Mg2NbGa4 (space group P-3, trigonal) by ML-r²SCAN -> plasma frequency 3.9 eV
zinc tin aluminum oxide glass (Sn/(Zn+Sn+Al) = 0.25, Al/(Zn+Sn+Al) = 0.06) by ML-r2SCAN+rVV10 (remark: a learned potential made the glass) -> density 5.8 g/cm³
CaGa2As2 (space group R-3m, rhombohedral) by ML-HSE -> electronic permittivity 12
Ca7PbGe8S24 (space group I-4m2), (110) surface by ML-r²SCAN -> surface energy 0.5 J/m2
Ti2Pd2Ru (space group Cmcm, orthorhombic), (110) face by ML-r2SCAN+rVV10 -> surface energy 2.4 J/m2
orthorhombic Fe3Al2Si4(001)/cubic barium stannate (100) Schottky contact by ML-r2SCAN+rVV10 with HSE06 band edges (remark: this method failed a lab check) -> electron barrier -0.7 eV
Sr5SnTe6 (space group C2/m, monoclinic), Te monovacancy by ML-HSE (remark: further charges may be stable) -> transition level above valence band (+1/0) 1.7 eV
cubic sodium chloride (100) on cubic platinum diarsenide (100) by ML-r2SCAN+rVV10 with HSE06 band edges -> valence offset (film less substrate) -2.5 eV